Machine-learning estimates, not calculations

surrogate r2SCAN+rVV10 run on R-3m PtCoO2(0001) on Ibam Ba2ZnSb2(010) (remark: this method failed a lab check: work of separation) finished: ideal work of separation (W_sep) = 2.72 J m-2
surrogate r2SCAN+rVV10 run on CoAl(110)/Rb2PbCl6(100) junction (remark: this method failed a lab check: work of separation) finished: ideal work of separation (W_sep) = 0.42 J m-2